# Output of a DFT surrogate for known or invented materials (not calculations)

ML-r²SCAN+rVV10 with HSE06 band edges run on Cu3Au(111) on Li2SiO3(100) (lithium metasilicate structure) finished: Schottky barrier Φn = 3.7 eV